Values estimated by a neural network (not first-principles results):

MnH₂₄C₂₈N₁₆ (P4₂/mnm); ML-r²SCAN+rVV10 shifted to the HSE06 gap; threshold energy for direct absorption of 10 per micrometer 6.19 eV
CsCeMn₂Cl₈ (C2/m); ML-r²SCAN+U shifted to the HSE06 gap; threshold energy for direct absorption of 10 per micrometer 6.72 eV
Na₂Ba₆Nb₂O₉(PO₄)₂ (P3̄m1); ML-r²SCAN shifted to the HSE06 gap; threshold energy for direct absorption of 10 per micrometer 5.54 eV
Rb₄Ag₄Sn₂Se₇S (P1̄); ML-r²SCAN+rVV10 shifted to the HSE06 gap; threshold energy for direct absorption of 10 per micrometer 2.90 eV
K₆(SeO₅)(SeO₄) (P4₁2₁2); ML-r²SCAN shifted to the HSE06 gap; threshold energy for direct absorption of 10 per micrometer 6.06 eV
P₂₀H₁₄MnO₁₀ (P1̄); ML-r²SCAN+rVV10 shifted to the HSE06 gap; threshold energy for direct absorption of 10 per micrometer 4.70 eV
Si₁₀H₉FN₂O₄ (P1); ML-r²SCAN+rVV10 shifted to the HSE06 gap; threshold energy for direct absorption of 10 per micrometer 4.17 eV
Na2US4 (I4/mmm); ML-r²SCAN+rVV10 shifted to the HSE06 gap; threshold energy for direct absorption of 10 per micrometer 1.72 eV